Estimated by a model fitted to DFT

{"compound": "fluorite-type NiSi2", "system": "vacancy-mediated chlorine diffusion on the silicon sublattice", "method": "ML-predicted r²SCAN", "migration barrier [eV]": 1.6}
{"compound": "beta-Ga2O3", "space_group": "C2/m", "system": "carbon-oxygen pair (C_{i}–O_{i})", "method": "ML-estimated HSE06", "pair binding energy for (C_{i}–O_{i})^{0} formed from C_{i}^{0} + O_{i}^{0} (> 0 is attractive) [eV]": 2.39}
{"compound": "BN", "space_group": "F-43m", "system": "C on B's site next to Nb on B's site", "method": "ML-HSE06", "pair binding energy for (C_{B}–Nb_{B})^{+} formed from C_{B}^{+} + Nb_{B}^{0} (> 0 is attractive) [eV]": 0.61}
{"compound": "CuAu-I ordered InGaAs2", "space_group": "P-4m2", "system": "Al on Ga's site next to interstitial Mn, an ordered alloy", "method": "ML-estimated HSE06", "pair binding energy for (Al_{Ga}–Mn_{i})^{+} formed from Al_{Ga}^{0} + Mn_{i}^{+} (> 0 is attractive) [eV]": 0.11}
{"compound": "sapphire (Al2O3)", "system": "lithium-nickel pair (Li_{i}–Ni_{i})", "method": "ML-HSE06", "remark": "shallow levels aren't counted", "(3+/2+) CTL above the VBM [eV]": 2.47}
{"compound": "wurtzite AlN", "space_group": "P63mc", "system": "In on Al's site next to Mn on Al's site", "method": "ML-HSE06", "pair binding energy for (In_{Al}–Mn_{Al})^{-} formed from In_{Al}^{0} + Mn_{Al}^{-} (> 0 is attractive) [eV]": -0.02}
{"compound": "rutile SnO2", "space_group": "P42/mnm", "system": "Fe on Sn's site next to interstitial N", "method": "ML-estimated HSE06", "remark": "shallow levels aren't counted", "(+/0) CTL above the VBM [eV]": 1.97}
{"compound": "sinoite (Si2N2O)", "system": "gallium-rhenium pair (GaO–ReSi)", "method": "ML-predicted HSE06", "pair binding energy for Fermi energy at mid-gap (> 0 is attractive) [eV]": 2.94}
{"compound": "beta-Si3N4", "space_group": "P6_3/m", "system": "magnesium-sulfur pair (MgSi–SN)", "method": "ML-estimated HSE06", "remark": "shallow levels aren't counted", "(+/0) CTL above the VBM [eV]": 0.67}
{"compound": "sphalerite (ZnS)", "system": "indium-chromium pair (In_{Zn}–Cr_{i})", "method": "surrogate HSE06", "pair binding energy for (In_{Zn}–Cr_{i})^{3+} formed from In_{Zn}^{+} + Cr_{i}^{2+} (> 0 is attractive) [eV]": -0.9}
{"compound": "InP", "space_group": "F-43m", "system": "Sr migration by the interstitial mechanism, zinc-blende, charge +2", "method": "ML-predicted r²SCAN", "migration barrier [eV]": 1.35}
{"compound": "wurtzite ZnO", "system": "vacancy-mediated silicon diffusion on the zinc sublattice, q=-2", "method": "estimated r²SCAN", "migration barrier [eV]": 1.92}
{"compound": "fcc Pt", "system": "vacancy-mediated niobium diffusion on the platinum sublattice", "method": "estimated r²SCAN", "migration barrier [eV]": 1.4}
{"compound": "cubic CeO2", "system": "beryllium-lithium pair (Be_{Ce}–Li_{i})", "method": "ML-HSE06", "remark": "shallow levels aren't counted", "(+/0) CTL above the VBM [eV]": 1.15}
{"compound": "2H-WSe2", "space_group": "P63/mmc", "system": "Mg on W's site next to interstitial Be", "method": "surrogate HSE06", "pair binding energy for neutral defects (> 0 is attractive) [eV]": 3.38}
{"compound": "ferroelectric orthorhombic HfO2", "system": "cadmium-fluorine pair (CdHf–FO)", "method": "ML-estimated HSE06", "pair binding energy for (Cd_{Hf}–F_{O})^{2+} formed from Cd_{Hf}^{+} + F_{O}^{+} (> 0 is attractive) [eV]": 0.32}